ML-r²SCAN gives U5Sn4Se (I4/m, #87) a K_0 of 65 GPa.